| compound | space group | system | functional | ionization potential [eV] |
|---|---|---|---|---|
| (0001) ZnSiTeO$_6$ surface | P$\bar{3}$1c | - | ML-DFT-r2SCAN | 7.62 |
| (001) SrTi$_3$O$_7$ surface | P2$_1$/m | - | ML-DFT-r2SCAN | 6.29 |
| (110) Ag$_2$MgIn$_2$Se$_5$ surface | I$\bar{4}$2d | - | ML-DFT-r2SCAN | 5.91 |
| (110) SiSeS surface | Pmn2$_1$ | - | ML-DFT-r2SCAN | 6.23 |
| tetragonal CeMn4O10(105) surface | I4/mmm | - | ML-DFT-r2SCAN | 6.65 |
| (0001) InAl$_2$S$_3$ surface | P$\bar{3}$m1 | - | ML-r2SCAN+rVV10 | 5.49 |
| (001) Li$_3$Mg$_2$Zn$_2$NbS$_8$ surface | P$\bar{4}$ | - | ML-DFT-r2SCAN | 5.78 |
| Cs2AgAsSe4 | Fddd | (001) surface | ML-r2SCAN+rVV10 | 4.44 |
| (20$\bar{1}$) LaBSe$_3$ surface | C2/m | - | ML-DFT-r2SCAN | 5.71 |
| (010) Y$_2$HfSnS$_6$ surface | Pmc2$_1$ | - | ML-r2SCAN+rVV10 | 5.71 |
| (110) TaGe$_4$N$_7$ surface | F$\bar{4}$3m | - | ML-DFT-r2SCAN | 5.81 |
| (100) Ac$_2$Se$_3$ surface | P2$_1$/c | - | ML-r2SCAN+rVV10 | 5.41 |
| (100) ordered AlAs$_{0.5}$P$_{0.5}$ surface | I$\bar{4}$2d | - | ML-DFT-r2SCAN | 5.73 |
| (100) BeB$_2$S$_4$ surface | I$\bar{4}$ | - | ML-DFT-r2SCAN | 6.21 |
| KLuO2 | R-3m | (10-14) surface | ML-r2SCAN+rVV10 | 3.91 |
| Ba2NbN3 | C2/c | (010) surface | ML-r2SCAN+rVV10 | 2.28 |